Estimates for ideal, clean interfaces

formula & theory & W_sep [J/m^2] \\
\hline
triclinic Bi4O7 (010)/cubic CdF2 (111) & ML-predicted r2SCAN+rVV10 & 0.52 \\